# A fitted model's guesses

tetragonal Ga2AsP (100) [zincblende (110)] with a bcc Ta (100) overlayer by ML-r2SCAN+rVV10 (remark: this method failed a lab check) => work of separation per unit area 3.14 J m-2
ScCo3B2 [P6/mmm] by ML-r2SCAN meta-GGA => B_0 235 GPa
a-SiO2/a-HfO2 (oxide layer: 50% Sc + 50% Pm) by ML-r2SCAN meta-GGA (remark: a learned potential made the glass; this method failed a lab check; the HfO2 is largely crystalline) => V_t shift -0.359 V
Au2InGeTe4 [I-4] by ML-r2SCAN+rVV10 => B_0 48.2 GPa
La2Cu3AgGa4 [No. 115] by ML-r2SCAN meta-GGA => ΔE_f -0.46 eV/atom
TiMnGePtO6 [No. 1], neutral vacant manganese site (VMn), Mn-rich limit by ML-r2SCAN+U => E_form 3.13 eV
ScRhGa(100) surface [No. 62] by ML-r2SCAN meta-GGA => surface energy σ 1.54 J m-2
ZnNi3O6 [C2/m], (11-1) surface by ML-r2SCAN meta-GGA => adsorption energy of OH calculated with the r²SCAN functional 0.94 eV
MnPt3(110) surface [No. 221] by ML-r2SCAN meta-GGA => vacuum work function 4.84 eV
Co3NiGe4 [P4/mmm], (001) surface by ML-r2SCAN meta-GGA => vacuum work function 4.68 eV
YB6 (111) with a Sr (111) overlayer by ML-r2SCAN+rVV10 (remark: this method failed a lab check) => interface separation energy 1.40 J m-2
Zr2TaMg2N(01-12) surface [No. 164] by ML-r2SCAN meta-GGA => vacuum work function 3.63 eV